# Surrogate-model predictions for real and hypothetical materials

[ML-HSE06] Tl₂HfO₃ [P2₁/c, #14]: estimated smallest direct gap including spin–orbit coupling (SOC) = 2.61 eV